The following values are all machine-learning estimates of the named functional's results, rather than calculations or measurements. Some random noise has been added.

Evaluating the segregation energy (energy change on moving the dopant from inside the semiconductor to its most stable interface site) for one sulfur atom in an interstitial position in the interfacial region of Re/Ge (100) (remark: an idealized interface) with surrogate r2SCAN meta-GGA gives -2.45 eV.
The surrogate r²SCAN+rVV10 prediction for the relaxed work of separation of a film of NiAl (110) on Ta-terminated CuAl2-structured Ta2B (001) with 7.5 atoms/nm² of nitrogen at the interface (remark: this method has passed no lab check, and failed one on pairs that react) is 1.8 J/m².
Based on surrogate r2SCAN meta-GGA, the dopant segregation energy for an interface between amorphous SiO2 and Ge (100) containing the nitrogen interstitial (remark: an idealized interface; a learned potential made the glass) is estimated at -1.1 eV.
For the pairing energy (neutral pair from neutral constituents, energy released on pairing) of Ag on Ge's site next to Ta on Si's site in zinc-blende SiGe (F-43m, an ordered alloy), surrogate HSE06 hybrid DFT yields 2.0 eV.
As for the Fe_i defect in the interfacial region of Li/Si (100) (remark: an idealized interface), the segregation energy (energy change on moving the dopant from inside the semiconductor to its most stable interface site) with surrogate r2SCAN meta-GGA comes out at -1.1 eV.
With surrogate r2SCAN meta-GGA, the minimum segregation energy (interface minus semiconductor interior, at the most favourable site) for indium on the Ge sublattice where AuGa meets Ge (110) (remark: an idealized interface) is -0.6 eV.
The surrogate HSE06 hybrid DFT pair binding energy (> 0 is attractive) for neutral pair from neutral constituents for an Au–B defect pair (Au_i–B_Si) in zinc-blende Si0.5Ge0.5 (compositionally ordered alloy) is 0.82 eV.
According to surrogate r2SCAN meta-GGA, the energy of segregation (dopant at the optimal interface site minus dopant in the semiconductor) for an interstitial aluminum atom sitting between the V3Ge film and the SiGe (110) surface (remark: an idealized interface) equals about -2.9 eV.
When Ga-terminated 211 MAX-structured Ti2GaC (0001) covered first with fluorine impurities at 1.2e15 cm⁻² and then with Pt (111) (remark: this method has passed no lab check, and failed one on pairs that react) is treated with surrogate r²SCAN+rVV10, the film-substrate work of separation (including relaxation, with the impurity remaining on the surface where it is more stable) is about 2.5 J/m².
For reference, the surrogate r2SCAN meta-GGA interface segregation energy for the W (bcc)/Si (100) interface with one palladium atom in an interstitial position (remark: an idealized interface) is -1.5 eV.
With surrogate HSE06 hybrid DFT, the binding energy Eb for neutral defects (positive means attraction) for interstitial Mo next to interstitial W in alpha-quartz GeO2 (P3121) is 1.1 eV.
